At the ML-DFT-r2SCAN level, trigonal Ba2 La1 N1 Sn1(12-31) surface in P321 shows a γ_surf of 0.6 J/m2. At the ML-HSE06+SOC level, AlAs0.9375Sb0.0625/Cd0.25Mg0.75S0.9375Te0.0625 on In0.3125Al0.6875As(001) (remark: this method failed a lab check) shows a conduction-band edge of the second layer above that of the first layer of -0.1 eV. At the ML-r2SCAN+U, with HSE06's ε∞ level, triclinic Mg1 Ni9 O10 in P-1 shows an ε(0) of 12. At the ML-DFT-r2SCAN level, K2Cr2O7 in C2/c shows an electron effective mass m* of 17 mₑ. At the ML-DFT-r2SCAN level, tetragonal Pd2 Pt1 in I4/mmm shows a formation enthalpy of 0.0 eV atom⁻¹. According to ML-r2SCAN+rVV10 with HSE06 band edges, a film of Pm-3m MgAu(100) on Im-3 IrAs3(110), fit 3 (remark: this method failed a lab check) has a barrier height Φ_Bn of 1.0 eV. According to ML-HSE06+SOC, the interface of Si0.5625Ge0.4375 with Hg0.4375Zn0.4375Cd0.125S, pseudomorphic on Ge0.9Sn0.1(110) (remark: this method failed a lab check) has a conduction-band edge of the second layer above that of the first layer of -0.5 eV. At the ML-DFT-r2SCAN level, Mn3Co16Ni3Pt10 in P4/mmm shows a predicted band-gap energy of 0.0 eV. At the ML-r2SCAN+rVV10 level, Zn(0001) on Si2N2O(110) (sinoite structure) (remark: this method failed a lab check) shows a work of separation of 1.1 J/m2. At the ML-r2SCAN+rVV10 level, Fm-3m Ar(110) on P63/mmc MoSe2(0001) (remark: this method failed a lab check) shows a work of separation of 0.1 J/m2. At the ML-DFT-r2SCAN level, Na2La2O2TeSe in P4mm shows an electron effective mass m* of 0.7 mₑ. According to ML-DFT-r2SCAN, monoclinic Ga1 Ge1 Mg1 N3 in Cc has an electron effective mass m* of 0.24 mₑ. According to ML-DFT-r2SCAN, cubic Al1 La4 Ni1(331) surface in F-43m has an E_vac − E_F of 2.9 eV. At the ML-RPBE level, rhombohedral Co4 Fe2 Ge1 Sn1(01-18) surface in R-3m shows an E_ads(O) from RPBE of -0.2 eV. According to ML-DFT-r2SCAN, In and Sc on each other's sites in orthorhombic In1 Sc1 Se5 Sr2 in Ima2 (charge: 0) has a formation energy of a close antisite pair of 0.8 eV. According to ML-DFT-HSE06, triclinic Gd2Ge2O7 (gadolinium pyrogermanate) in P1 has a high-frequency dielectric constant of 3.5. According to ML-r2SCAN with HSE06 band edges, Ta3Sn on 4H-SiC(0001) (remark: this method failed a lab check) has a barrier height Φ_Bn of 0.9 eV. According to ML-DFT-r2SCAN, cubic Cr1 Fe1 Mn2 in Fm-3m has a ħω_p of 3.7 eV. At the ML-HSE06+SOC level, monoclinic Al1 Be1 Li1 S4 Zn1 in P21 shows an electron effective mass m* of 0.4 mₑ. According to ML-DFT-r2SCAN, amorphous SiO2/HfO2 with a mixed-oxide dipole layer (50% Al, 50% Y) (remark: a learned potential made the glass; this method failed a lab check; the HfO2 is largely crystalline) has a gate threshold voltage shift of -0.17 V. According to ML-DFT-HSE06, amorphous Al47Mg43Ta10 oxide (remark: a learned potential made the glass) has a predicted band gap including tail states of 5.0 eV. At the ML-r2SCAN+rVV10 level, tetragonal Bi1 N2 Tb5 in I4/mcm shows a shear modulus of 46 GPa. According to ML-r2SCAN+rVV10 with HSE06 band edges, a film of Pm-3m ScRh3(110) on Fm-3m Na2Se(111) (remark: this method failed a lab check) has a barrier height Φ_Bn of 0.4 eV. According to ML-DFT-HSE06, monoclinic Al2 Bi3 Ni1 O9 in C2/c has a predicted band-gap energy of 0.9 eV.